Learned estimates of DFT results for real and hypothetical materials (not calculations):

ML-DFT-r2SCAN run on GaN(0001)–Sn interface finished: interface energy = 1.13 J/m²
ML-DFT-r2SCAN run on F-terminated diamond(001)–Zr5Si3 interface finished: interface energy = -2.07 J/m²
ML-DFT-r2SCAN run on GaP(001)–ZrNi interface finished: interface energy = -0.49 J/m²
ML-DFT-r2SCAN run on H-terminated diamond(001)–ScRu interface finished: interface energy = 1.63 J/m²
ML-DFT-r2SCAN run on SiGe(110)–Zr6FeAl2 interface finished: interface energy = -0.34 J/m²
ML-DFT-r2SCAN run on Si(111)–TaPt2 interface finished: interface energy = 0.11 J/m²
ML-DFT-r2SCAN run on 3C-SiC(001)–Dy interface finished: interface energy = 0.81 J/m²
ML-DFT-r2SCAN run on ZnO(0001)–CaAg interface finished: interface energy = -2.39 J/m²
ML-DFT-r2SCAN run on AlSb(001)–TiIr3 interface finished: interface energy = 0.59 J/m²
ML-DFT-r2SCAN run on H-terminated diamond(110)–Sb interface finished: interface energy = -0.46 J/m²
ML-DFT-r2SCAN run on diamond(110)–TaC interface finished: interface energy = 4.62 J/m²
ML-DFT-r2SCAN run on AlGaN2(000-1)–Ti3Cu4 interface finished: interface energy = -0.40 J/m²
ML-DFT-r2SCAN run on 4H-SiC(0001)–VGe2 interface finished: interface energy = 2.02 J/m²
ML-DFT-r2SCAN run on PdGe on Ga2AsSb(110) finished: interface energy = 0.55 J/m²
ML-DFT-r2SCAN run on AlAs(110)–IrSn interface finished: interface energy = 0.81 J/m²
ML-DFT-r2SCAN run on InAs(110)–PtAl2 interface finished: interface energy = 0.84 J/m²